Crystal & Symmetry & Functional & Result \\
\hline
AgGa$_{2}$Al$_{3}$Y$_{2}$O$_{10}$ & P-1, no. 2 & ML-r2SCAN & clamped-ion dielectric permittivity ε(∞) 4.06 \\
InGaAg6ClF9 & P-1 & ML-r2SCAN & hole effective mass 2.19 m0 \\